Estimated by a model fitted to DFT

ML-estimated r2SCAN+rVV10 predicts that the orthorhombic LaInO$_3$(110)/trigonal BaMg$_2$P$_2$(0001) interface has a W$_{sep}$ of 1.4 J m-2.
ML-estimated r2SCAN+rVV10 gives a Ti(0001)/NbB(111) stack (remark: this method has passed no lab check, and failed one on pairs that react) a W$_{sep}$ of 4.9 J m-2.
ML-estimated r2SCAN+rVV10 predicts that the bcc Mo(100)/β-Mo$_2$N(101) interface has a W$_{sep}$ of 5.5 J m-2.
ML-estimated r2SCAN+rVV10 gives the rock-salt LaBi(100)/cubic Sr$_3$SnO(100) interface a W$_{sep}$ of 1 J m-2.
ML-estimated r2SCAN+rVV10 gives the PbFCl-type BaHCl(001)/cubic Mg$_3$NF$_3$(100) interface a W$_{sep}$ of 0.6 J m-2.
ML-estimated r2SCAN+rVV10 predicts that the antiperovskite Ti$_3$AlN(110)/delafossite CuCrO$_2$(11-20) interface (remark: this method failed a lab check: work of separation) has a W$_{sep}$ of 3.4 J m-2.
ML-estimated r2SCAN+rVV10 predicts that the hexagonal TaB$_2$(10-11)/orthorhombic BaAg$_2$(112) interface has a W$_{sep}$ of 1.7 J m-2.
ML-estimated r2SCAN+rVV10 gives the tetragonal RuIn$_3$(001)/skutterudite IrAs$_3$(110) interface a W$_{sep}$ of 2 J m-2.
ML-estimated r2SCAN+rVV10 predicts that Fm-3m SrO(100) on C2/m ZnV2O6(001) has a W$_{sep}$ of 0.7 J m-2.
ML-estimated r2SCAN+rVV10 gives the hexagonal Ta$_4$AlC$_3$(0001)/cubic BaTe(100) interface (remark: this method failed a lab check: work of separation) a W$_{sep}$ of 1.3 J m-2.
ML-estimated r2SCAN+rVV10 predicts that the monoclinic TaSb$_2$(20-1)/cubic LaS(100) interface has a W$_{sep}$ of 1.5 J m-2.
ML-estimated r2SCAN+rVV10 gives the monoclinic TaAs$_2$(20-1)/anti-ThCr2Si2-type Gd$_2$BiO$_2$(001) interface a W$_{sep}$ of 2.7 J m-2.